An As antisite on the Ag site (As_Ag) in Ag1 As1 S3 Sr1 (#31) (in the growth regime where the defect forms most readily) was studied in ML-r²SCAN with HSE06 band edges (remark: further charges may be stable), where its formation energy with the Fermi level at midgap equals 1.32 eV.
the junction between Pb0.5Sr0.5SnO3 and Pb0.5Ba0.5SnO3, strained to GdScO3 (001) was studied in an ML model of a dielectric-dependent hybrid with spin–orbit coupling (remark: this method failed a lab check), where its conduction band offset ΔE_c (positive if lower in Sr0.5Pb0.5SnO3) equals -0.62 eV.
Within ML-r²SCAN+rVV10 with HSE06 band edges, palmierite-type Ba3V2O8(01-12)/hexagonal InGaO3(10-12) is found to have a valence band offset ΔE_v (positive if lower in InGaO3) of 0.40 eV.
Within ML-r²SCAN with hybrid band edges, amorphous Al0.5Si0.5N1.17 deposited on Si (remark: a learned potential made the glass; this method failed a lab check) is found to have an electron injection barrier of 1.26 eV.
Within ML-r²SCAN+rVV10, a-Ca-Zn-Ga-Sn-O (cation ratio Ca:Zn:Ga:Sn = 48:36:11:5) (remark: a learned potential made the glass) is found to have a Young's modulus of 82 GPa.
amorphous SiO2/HfO2 with an oxide layer of 75% Tl and 25% Lu was studied in ML-r2SCAN (remark: a learned potential made the glass; this method failed a lab check; the HfO2 is largely crystalline), where its Vth change equals -0.972 V.
rhombohedral Ga3PO7(11-20)/wurtz-kesterite Ag2ZnSiS4(010) was studied in ML-r²SCAN+rVV10 with HSE06 band edges, where its valence band offset ΔE_v (positive if lower in Ag2ZnSiS4) equals -2.27 eV.
an Al1 Na1 S1 Se1(001) slab (#9) was studied in ML-r2SCAN, where its specific surface energy equals 0.50 J/m².
Within an ML model of a dielectric-dependent hybrid with spin–orbit coupling, LaAlO3/Sr0.5Pb0.5HfO3 on LSAT(001) (remark: this method failed a lab check) is found to have a valence band offset ΔE_v (positive if lower in Sr0.5Pb0.5HfO3) of -0.93 eV.
Within ML-RPBE, a Pd1 Pt2 Ru1(10-17) slab (#166) is found to have an adsorption energy of atomic nitrogen at the GGA-RPBE level of -0.02 eV.
largely disordered Tl3Mg/amorphous HfSiO4, with 7 interfacial O atoms per nm² was studied in ML-r2SCAN (remark: a learned potential made the glass), where its ideal work of separation with unrelaxed surfaces equals 2.20 J/m².
Ni1 Sn1 Tm1 (#62) was studied in ML-r2SCAN, where its ħω_p equals 3.70 eV.